Output of a DFT surrogate for known or invented materials (not first-principles results)

Within ML-r²SCAN with HSE06 band edges, Tb on Ag's site in AgCu2PSe4 (space group I-42m) (in the growth that favours it most) (remark: further charges may be stable) is found to have a formation energy for E$_{F}$ in the middle of the band gap of 2.5 eV.

Within ML-r²SCAN+rVV10 with HSE06 band edges, Gd on the S site (GdS) in orthorhombic GdCeS$_{3}$ (space group Pnma) (at the allowed chemical potentials that minimize its formation energy) (remark: further charges may be stable) is found to have a formation energy for E$_{F}$ in the middle of the band gap of 2.8 eV.

Within ML-r²SCAN with HSE06 band edges, Cl incorporated on the O sublattice (ClO) in trigonal Ta$_{2}$MgBa$_{3}$O$_{9}$ (space group P$\bar{3}$m1) (at the allowed chemical potentials that minimize its formation energy) (remark: further charges may be stable) is found to have a formation energy for E$_{F}$ in the middle of the band gap of 1.0 eV.

Al on Si's site in Si3O3N2 (space group Cmcm) was studied in an ML model of the study of a defect (r²SCAN, against HSE06's band edges) (remark: further charges may be stable), where its defect formation energy (DFE) with E$_{F}$ at the center of the band gap, under defect-favoring growth conditions equals 0.4 eV.

Within ML-r²SCAN with HSE06 band edges, vanadium incorporated on the Sn sublattice in orthorhombic SnCaO$_{3}$ (space group Pnma) (at the allowed chemical potentials that minimize its formation energy) (remark: further charges may be stable) is found to have a formation energy for E$_{F}$ in the middle of the band gap of 0.0 eV.

Within ML-r²SCAN+rVV10 with HSE06 band edges, Sn incorporated on the In sublattice (SnIn) in monoclinic InAgTeS (space group Cc) (at the allowed chemical potentials that minimize its formation energy) (remark: further charges may be stable) is found to have a formation energy for E$_{F}$ in the middle of the band gap of 0.4 eV.

Interstitial F in SnS2 (space group Fd-3m) was studied in an ML model of the study of a defect (r²SCAN, against HSE06's band edges) (remark: further charges may be stable), where its defect formation energy (DFE) with E$_{F}$ at the center of the band gap, under defect-favoring growth conditions equals 1.0 eV.

Within ML-r²SCAN with HSE06 band edges, Se on P's site in AlGeP (space group P3m1) (in the growth that favours it most) (remark: further charges may be stable) is found to have a formation energy for E$_{F}$ in the middle of the band gap of 0.5 eV.

Within ML-r²SCAN+rVV10 with HSE06 band edges, N incorporated on the Te sublattice (NTe) in orthorhombic Cd$_{3}$TeS$_{2}$ (space group Fdd2) (at the allowed chemical potentials that minimize its formation energy) (remark: further charges may be stable) is found to have a formation energy for E$_{F}$ in the middle of the band gap of 2.9 eV.

O incorporated on the Te sublattice (OTe) in orthorhombic Fr$_{6}$Te$_{2}$S (space group Pnma) (at the allowed chemical potentials that minimize its formation energy) was studied in ML-r²SCAN+rVV10 with HSE06 band edges (remark: further charges may be stable), where its formation energy for E$_{F}$ in the middle of the band gap equals 1.1 eV.

Within ML-r²SCAN with HSE06 band edges, Co incorporated on the Ga sublattice (Co$_{\mathrm{Ga}}$) in triclinic Sn$_{3}$Ga$_{7}$Zn$_{2}$V$_{3}$O$_{26}$ (space group P1) (at the allowed chemical potentials that minimize its formation energy) (remark: further charges may be stable) is found to have a formation energy for E$_{F}$ in the middle of the band gap of 0.6 eV.

Within ML-r²SCAN with HSE06 band edges, C incorporated on the N sublattice (CN) in rocksalt AlN (at the allowed chemical potentials that minimize its formation energy) (remark: further charges may be stable) is found to have a formation energy for E$_{F}$ in the middle of the band gap of 0.2 eV.